Q: What does an ML model of a dielectric-dependent hybrid+SOC give for the Ca<sub>x</sub>Pb<sub>1−x</sub>SnO<sub>3</sub> (x = 0.5)–BaSnO<sub>3</sub> heterointerface, coherently strained to (001)-oriented LaScO<sub>3</sub> (remark: this method failed a lab check)?
A: The valence band offset of Ca<sub>0.5</sub>Pb<sub>0.5</sub>SnO<sub>3</sub> with respect to BaSnO<sub>3</sub> is 1.23 eV.

Q: What does ML-r2SCAN+rVV10 with HSE06 band edges give for monolayer BiOI on In(101) (remark: this method failed a lab check)?
A: The Schottky barrier to the conduction band is -0.44 eV.

Q: What does an ML model of a dielectric-dependent hybrid+SOC give for the YGaO<sub>3</sub>–KNbO<sub>3</sub> heterointerface, coherently strained to (001)-oriented GdScO<sub>3</sub> (remark: this method failed a lab check)?
A: The valence band offset of YGaO<sub>3</sub> with respect to KNbO<sub>3</sub> is -0.19 eV.

Q: What does ML-r2SCAN+rVV10 give for amorphous calcium hafnium barium oxide (Ca<sub>0.95</sub>Hf<sub>0.03</sub>Ba<sub>0.02</sub>O<sub>1.03</sub>) (remark: a learned potential made the glass)?
A: The mass density is 3.16 g/cm³.

Q: What does ML-r2SCAN meta-GGA give for ErSb on ZnTe(110)?
A: The interface energy per unit area is -0.08 J/m^2.

Q: What does ML-r2SCAN meta-GGA give for In1 Ir5 Sc4 (P4/mmm)?
A: The shear elastic modulus is 80 GPa.

Q: What does ML-r2SCAN+rVV10 give for single-layer MoSe<sub>2</sub>/ZrSiS?
A: The unrelaxed separation energy per unit area is 0.30 J/m^2.

Task: estimate the ML-r2SCAN meta-GGA result for the (100) surface of NbAsP2IrO12 (P-1).
Answer: ionisation energy 7.33 eV

Q: What does ML-r2SCAN+rVV10 give for the (102) surface plane of Bi4 Po1 Se1 Te4 (P2/m)?
A: The ionisation energy is 4.91 eV.

Q: What does ML-r2SCAN+rVV10 give for Na(100) [Im-3m] grown on Ag<sub>2</sub>ZnSiS<sub>4</sub>(010) [Pc] (remark: this method failed a lab check)?
A: The separation work is 0.80 J/m^2.

Q: What does ML-r2SCAN meta-GGA give for the amorphous HfO<sub>2</sub>/Ta<sub>3</sub>W interface (remark: a learned potential made the glass)?
A: The unrelaxed interfacial separation energy per unit area is 3.40 J/m^2.

Task: estimate the ML-r2SCAN+U and HSE06 result for La2MgFeO6 (C2/m).
Answer: ion-clamped dielectric constant 5.13